{"formula": "amorphous Ba0.93Al0.07O1.035", "xc": "ML-r2SCAN+rVV10", "remark": "a learned potential made the glass", "elastic modulus [GPa]": 38.1}
{"formula": "amorphous La24Sb19Se57", "xc": "ML-r2SCAN+rVV10", "remark": "a learned potential made the glass", "elastic modulus [GPa]": 33.8}